# Predictions of a model fitted to DFT for known or invented materials (not simulated directly)

ML-r²SCAN+rVV10 predicts that C13H17BrClNO2 [P21] has an energy of formation of -0.20 eV/atom.
ML-r2SCAN gives BaMg5Hg2 [No. 71] an energy of formation of -0.26 eV/atom.
ML-r²SCAN+rVV10 predicts that RbAgCl2 [No. 63] has an energy of formation of -1.47 eV/atom.
ML-r2SCAN gives SrYLaCu2ZnSi3 [No. 186] an energy of formation of -0.65 eV/atom.
ML-r2SCAN gives VFePtC [No. 164] an energy of formation of -0.29 eV/atom.
ML-r²SCAN+rVV10 gives C22H18N4O6 [No. 2] an energy of formation of -0.19 eV/atom.
ML-r²SCAN+U gives Na3Fe3TiO8 [No. 10] an energy of formation of -2.12 eV/atom.
ML-r2SCAN predicts that CaTh2Te3 [No. 160] has an energy of formation of -1.44 eV/atom.
ML-r²SCAN+rVV10 gives SiP2 [Pnma] an energy of formation of -0.14 eV/atom.
ML-r2SCAN gives Ba2HIO6 [No. 8] an energy of formation of -1.76 eV/atom.
ML-r2SCAN gives Mo6Cu16Si7 [No. 225] an energy of formation of -0.12 eV/atom.
ML-r2SCAN gives BaSiSe2S [No. 62] an energy of formation of -1.41 eV/atom.